Estimates, from a fitted model

# ML-estimated forbidden gap [electronvolts]; ML-estimated volume per atom [Å³]; ML-estimated thermal conductivity κ [W m⁻¹ K⁻¹]
Co₂VO₄: 1.61, 10.58, 3.48
Fe₀.₁₇SnSe₁.₉₅S₀.₀₅ (P3̄m1, trigonal): 0.89, 25.4, 1.46
K₂Be₀.₉₉Mg₀.₀₁F₄: 10.22, 14.68, 1.95
TeBr4: 2.41, 35.4, 0.54
Rb₂Dy₆Cd₃Sn₅S₂₃: 2.10, 25.0, 1.06
Dy₃CoGaSe₇: 1.21, 23.0, 0.98
Ba₂Nd₀.₂₅Y₀.₇₅NbO₆: 3.85, 15.20, 2.23
Zn₆In₂SnSe₁₁: 1.91, 25.0, 1.95
B0.2S3Sc1.8: 2.05, 20.1, 2.53
Bi1.4Ho0.6Se3: 0.49, 27.8, 0.76
Ba₃Bi₄O₉: 2.64, 18.52, 1.36
K₂ReF₉: 3.53, 15.25, 0.96
Sr₂ZnNi₂(SO)₂: 1.25, 15.88, 3.68
In1.6Pr0.4CdSe4: 1.60, 27.6, 0.98
LuAgP₂S₆: 2.55, 21.6, 1.67
TeF0.04I3.96: 1.29, 42.7, 0.463
P3221 PbIr6P10: 0.78, 15.96, 10.1
Mg0.52Mn0.48GeN2: 2.81, 11.95, 12.4
P₀.₉Se₂Pt₀.₁: 1.68, 26.6, 2.55
K₆C₂O₇ (P2₁/c, monoclinic): 4.94, 16.78, 1.47
Pnma Pr0.6Y0.4FeO3: 1.96, 11.79, 3.89
MnTiN2: 1.13, 10.03, 12.9
LaV2ClO9: 3.10, 14.83, 1.75
Cs₂In₄Cu₄S₉: 1.90, 23.5, 1.09